Estimates, from a fitted model

For each compound: ML-estimated band gap energy [electron volts]; ML-estimated average atomic volume [Å³ per atom]
Na2Cd3Se4O12: 4.75 14.82
SrYCoO4: 1.85 12.66
Rh$_4$InLiO$_8$: 1.84 11.27
SnB$_2$Se$_5$: 1.75 23.7
Sn$_{0.11}$S$_{0.08}$Pb$_{0.89}$Se$_{0.92}$: 0.15 28.4
HgSrGeS$_4$: 3.01 24.6
In$_{0.9}$Sb$_{0.1}$Te$_{0.99}$: 0.69 32.0
LiBi0.5In0.5Se2: 1.06 23.7
Mg0.1Ni0.9O: 3.86 9.19
In$_3$Sr$_2$Sb$_3$Se$_{11}$: 1.42 27.8
TiAlY$_3$S$_7$: 1.00 20.7
Cu$_2$CsTeS$_6$: 1.82 24.4
CoIn$_2$Gd$_6$Te$_{13}$: 0.61 30.1
Ga0.7Sb1.3Se0.015: 0.57 28.2
Ga$_2$Li$_2$Te$_3$Se: 2.26 27.4
Pr2P3N7: 3.78 12.17